Rough figures, taken from calculations and perturbed at random

β-gallia (C2/m, no. 12), C_O–Hf_Ga pair | approximate HSE06 hybrid DFT (remark: the host may rearrange around C_O–Hf_Ga(+3); the host may rearrange around C_O(+2)) | E_b for C_O (q = +2) + Hf_Ga (q = +1) → (C_O-Hf_Ga) (q = +3) (positive means attraction) -1.42 eV
monoclinic ZrO2 (P21/c), C on O's site next to Sr on Zr's site | approximate HSE06 hybrid DFT (remark: the host may rearrange around C_O(+4)) | E_b for C_O (q = +4) + Sr_Zr (q = -2) → (C_O-Sr_Zr) (q = +2) (positive means attraction) 2.32 eV
monoclinic HfO2 (P21/c), Mg on Hf's site next to Sr on Hf's site | approximate HSE06 hybrid DFT (remark: the host may rearrange around Mg_Hf–Sr_Hf(0); the host may rearrange around Sr_Hf(0)) | E_b for Mg_Hf (q = 0) + Sr_Hf (q = 0) → (Mg_Hf-Sr_Hf) (q = 0) (positive means attraction) 1.32 eV
carbon (Fd-3m, no. 227), B_C–N_C pair | approximate HSE06 hybrid DFT | E_b for neutral pair from neutral constituents (positive means attraction) 5.62 eV
α-aluminium oxide, C_O–Mg_Al pair | approximate HSE06 hybrid DFT (remark: C_O–Mg_Al(+5) may not be converged; C_O(+6) may not be converged) | E_b for C_O (q = +6) + Mg_Al (q = -1) → (C_O-Mg_Al) (q = +5) (positive means attraction) 3.37 eV
beta-trisilicon tetranitride (P6_3/m, no. 176), Ti_Si–v_N pair | approximate HSE06 hybrid DFT | E_b for Fermi level in the middle of the gap (positive means attraction) 1.91 eV
HfZrO4 (Pc), N on O's site next to Y on Hf's site, an ordered alloy | approximate HSE06 hybrid DFT | E_b for N_O (q = -1) + Y_Hf (q = -1) → (N_O-Y_Hf) (q = -2) (positive means attraction) -0.36 eV
zinc-blende Si0.5Ge0.5 (F-43m, no. 216), As_Si–v_Si pair, ordered alloy phase | approximate HSE06 hybrid DFT (remark: As_Si–v_Si(+1) can rearrange into a lower defect) | E_b for Fermi level at the valence band maximum (positive means attraction) 0.03 eV
zinc-blende gallium(III) arsenide (F-43m, no. 216), In_Ga–O_As pair | approximate HSE06 hybrid DFT | E_b for neutral pair from neutral constituents (positive means attraction) 0.16 eV
2H-tungsten disulphide (P6_3/mmc, no. 194), O_S–v_S pair | approximate HSE06 hybrid DFT | E_b for Fermi level at the conduction band minimum (positive means attraction) 0.06 eV
cubic Y2O3 (Ia-3), Zr on Y's site next to interstitial O | approximate HSE06 hybrid DFT | E_b for Zr_Y (q = +1) + O_i (q = -2) → (Zr_Y-O_i) (q = -1) (positive means attraction) 0.5 eV
rhombohedral LaAlO3 (R-3c), F on O's site next to a vacancy of Al | approximate HSE06 hybrid DFT (remark: the host may rearrange around F_O–v_Al(+2); the host may rearrange around v_Al(+2); a lower state of v_Al(+2) may be missing) | E_b for Fermi level at the valence band maximum (positive means attraction) 0.33 eV
anatase titania (I4_1/amd, no. 141), Mg_Ti–N_O pair | approximate HSE06 hybrid DFT | E_b for Mg_Ti (q = -2) + N_O (q = -1) → (Mg_Ti-N_O) (q = -3) (positive means attraction) -0.9 eV
zinc-blende gallium(III) phosphide (F-43m, no. 216), N_P–v_P pair | approximate HSE06 hybrid DFT (remark: N_P–v_P can rearrange into a lower defect; v_P can rearrange into a lower defect) | E_b for N_P (q = 0) + v_P (q = +3) → (N_P-v_P) (q = +3) (positive means attraction) -0.06 eV
wurtzite gallium(III) nitride, Be_Ga–P_N pair | approximate HSE06 hybrid DFT (remark: Be_Ga–P_N can rearrange into a lower defect) | E_b for neutral pair from neutral constituents (positive means attraction) 0.67 eV
tetragonal strontium titanium oxide, Al_Ti–v_O pair | approximate HSE06 hybrid DFT (remark: sensitive to the host's soft mode; the perfect host can distort, which the reference lacks) | E_b for neutral pair from neutral constituents (positive means attraction) 2.9 eV
tetragonal rutile stannic oxide, Sb_Sn–Sb_Sn pair | approximate HSE06 hybrid DFT | E_b for Sb_Sn (q = +1) + Sb_Sn (q = +1) → (Sb_Sn-Sb_Sn) (q = +2) (positive means attraction) -0.09 eV
diamond cubic elemental silicon (Fd-3m, no. 227), Ge_Si–Se_Si pair | approximate HSE06 hybrid DFT | E_b for Ge_Si (q = 0) + Se_Si (q = +1) → (Ge_Si-Se_Si) (q = +1) (positive means attraction) 0.32 eV
4H-carborundum, C_Si–Ti_Si pair | approximate HSE06 hybrid DFT | E_b for neutral pair from neutral constituents (positive means attraction) -0.3 eV
periclase (magnesia), Na_Mg–H_i pair | approximate HSE06 hybrid DFT | E_b for Na_Mg (q = -1) + H_i (q = +1) → (Na_Mg-H_i) (q = 0) (positive means attraction) 0.61 eV
wurtzite zinc(II) oxide, Li_Zn–Li_i pair | approximate HSE06 hybrid DFT (remark: Li_Zn probably holds its hole too weakly here) | E_b for Li_Zn (q = -1) + Li_i (q = +1) → (Li_Zn-Li_i) (q = 0) (positive means attraction) 0.95 eV
2H-tungsten(IV) selenide (P6_3/mmc, no. 194), N_Se–O_Se pair | approximate HSE06 hybrid DFT | E_b for N_Se (q = 0) + O_Se (q = 0) → (N_Se-O_Se) (q = 0) (positive means attraction) 0.35 eV
2H-molybdenum(IV) sulfide (P6_3/mmc, no. 194), N_S–Ta_Mo pair | approximate HSE06 hybrid DFT | E_b for neutral pair from neutral constituents (positive means attraction) 0.09 eV
disilicon dinitride oxide (Cmc2_1, no. 36), O_N–O_N pair | approximate HSE06 hybrid DFT (remark: the host may rearrange around O_N–O_N(-1)) | E_b for O_N (q = -1) + O_N (q = 0) → (O_N-O_N) (q = -1) (positive means attraction) 2.13 eV